Compound  Space group  System  Method  Surface energy σ [J/m²]
dysprosium zirconium nitride DyZrN<sub>2</sub>  R-3m  (01-15) face  ML-DFT-r2SCAN  1.78
F1 La1 Te1  P-6m2  (10-10) face  ML-DFT-r2SCAN  0.55
chromium gallium carbide Cr<sub>2</sub>GaC  P6<sub>3</sub>/mmc  (10-11) face  ML-DFT-r2SCAN  1.93
Nb4 Si1 Te4  Pbam  (210) face  ML-r2SCAN+rVV10  0.17
Sr3La20VGa6Sb9  Cmce  (001) surface  ML-r2SCAN+D4  0.85
Hf-Nb-Fe compound Hf<sub>2</sub>NbFe  Amm2  (100) face  ML-DFT-r2SCAN  1.92
B2 Ca1 Na1 Pt6 Ta2  P6/mmm  (0001) face  ML-DFT-r2SCAN  1.18
copper barium oxide CuBa<sub>2</sub>O<sub>3</sub>  Immm  (103) face  ML-r2SCAN+U+rVV10  0.80